Values estimated by a neural network for real and hypothetical materials.

Calculations on the H-terminated diamond(110)–HfGe interface with ML-r2SCAN with HSE06 band edges (remark: this method failed a lab check) yield a Schottky barrier Φn of 4.8 eV.

Calculations on V3Pt on H-terminated diamond(001) with ML-r2SCAN with HSE06 band edges (remark: this method failed a lab check) yield a Schottky barrier Φn of 4.6 eV.

Calculations on RhO2 on O-terminated diamond(110) with ML-r2SCAN with HSE06 band edges (remark: this method failed a lab check) yield a Schottky barrier Φn of 3.5 eV.

Calculations on the ZnTe(110)–PtZn interface with ML-r2SCAN with HSE06 band edges (remark: this method failed a lab check) yield a Schottky barrier Φn of 1.1 eV.

With ML-r2SCAN with HSE06 band edges, we obtain for the 3C-SiC(100)–TiPt8 interface (remark: this method failed a lab check) a Schottky barrier Φn of 0.7 eV.

Calculations on the GaAs(100)–IrTe2 interface with ML-r2SCAN with HSE06 band edges (remark: this method failed a lab check) yield a Schottky barrier Φn of 0.8 eV.

With ML-r2SCAN with HSE06 band edges, we obtain for the GaP(100)–Rh3Se8 interface (remark: this method failed a lab check) a Schottky barrier Φn of 1.3 eV.

With ML-r2SCAN with HSE06 band edges, we obtain for ScNi on β-Ga2O3(001) (remark: this method failed a lab check) a Schottky barrier Φn of -0.1 eV.

Calculations on the 4H-SiC(0001)–HfZn2 interface with ML-r2SCAN with HSE06 band edges (remark: this method failed a lab check) yield a Schottky barrier Φn of 1.0 eV.

Calculations on the AlGaN2(0001)–MgIr2 interface with ML-r2SCAN with HSE06 band edges (remark: this method failed a lab check) yield a Schottky barrier Φn of 1.8 eV.

Calculations on the AlN(10-10)–Cu2As interface with ML-r2SCAN with HSE06 band edges (remark: this method failed a lab check) yield a Schottky barrier Φn of 2.9 eV.

With ML-r2SCAN with HSE06 band edges, we obtain for the β-Ga2O3(-201)–RuSb interface (remark: this method failed a lab check) a Schottky barrier Φn of 1.0 eV.

With ML-r2SCAN with HSE06 band edges, we obtain for the GaP(110)–ScAu interface (remark: this method failed a lab check) a Schottky barrier Φn of 1.0 eV.

Calculations on the ZnTe(110)–Ti2N interface with ML-r2SCAN with HSE06 band edges (remark: this method failed a lab check) yield a Schottky barrier Φn of 1.0 eV.

With ML-r2SCAN with HSE06 band edges, we obtain for the GaN(0001)–HfNi2Ga interface (remark: this method failed a lab check) a Schottky barrier Φn of 0.6 eV.

Calculations on the ZnO(0001)–Y3Au2 interface with ML-r2SCAN with HSE06 band edges (remark: this method failed a lab check) yield a Schottky barrier Φn of -0.3 eV.

Calculations on the AlGaN2(10-10)–VPt interface with ML-r2SCAN with HSE06 band edges (remark: this method failed a lab check) yield a Schottky barrier Φn of 1.8 eV.

With ML-r2SCAN with HSE06 band edges, we obtain for the Ge(111)–PtZn interface (remark: this method failed a lab check) a Schottky barrier Φn of 0.7 eV.

With ML-r2SCAN with HSE06 band edges, we obtain for the SiGe(110)–RhTe interface (remark: this method failed a lab check) a Schottky barrier Φn of 0.7 eV.

Calculations on the H-terminated diamond(100)–TiNi2Ga interface with ML-r2SCAN with HSE06 band edges (remark: this method failed a lab check) yield a Schottky barrier Φn of 4.9 eV.

Calculations on the InGaP2(001)–LaGa2 interface with ML-r2SCAN with HSE06 band edges (remark: this method failed a lab check) yield a Schottky barrier Φn of 0.6 eV.

With ML-r2SCAN with HSE06 band edges, we obtain for the c-BN(001)–HfGe2 interface (remark: this method failed a lab check) a Schottky barrier Φn of 3.3 eV.

With ML-r2SCAN with HSE06 band edges, we obtain for RhAs on α-Ga2O3(0001) (remark: this method failed a lab check) a Schottky barrier Φn of 1.9 eV.

Calculations on the 6H-SiC(000-1)–Ni5Ga3 interface with ML-r2SCAN with HSE06 band edges (remark: this method failed a lab check) yield a Schottky barrier Φn of 1.0 eV.

Calculations on the Si(110)–Ti2N interface, with interfacial Er with ML-r2SCAN with HSE06 band edges (remark: this method failed a lab check; 4f levels left out) yield a Schottky barrier Φn of 0.3 eV.

With ML-r2SCAN with HSE06 band edges, we obtain for La2Ni3 on Ga2AsSb(110) (remark: this method failed a lab check) a Schottky barrier Φn of 0.1 eV.

With ML-r2SCAN with HSE06 band edges, we obtain for the InP(110)–HfNi2Si2 interface (remark: this method failed a lab check) a Schottky barrier Φn of 0.3 eV.

Calculations on the CdTe(110)–TaRh3 interface with ML-r2SCAN with HSE06 band edges (remark: this method failed a lab check) yield a Schottky barrier Φn of 0.1 eV.

Calculations on ZrOs2 on Ge(001) with ML-r2SCAN with HSE06 band edges (remark: this method failed a lab check) yield a Schottky barrier Φn of 0.4 eV.

Calculations on PdSi on ZnSe(001) with ML-r2SCAN with HSE06 band edges (remark: this method failed a lab check) yield a Schottky barrier Φn of 1.1 eV.

With ML-r2SCAN with HSE06 band edges, we obtain for the Si(100)–TiS interface (remark: this method failed a lab check) a Schottky barrier Φn of 0.4 eV.

With ML-r2SCAN with HSE06 band edges, we obtain for the Ga2AsSb(001)–ScAg interface (remark: this method failed a lab check) a Schottky barrier Φn of -0.1 eV.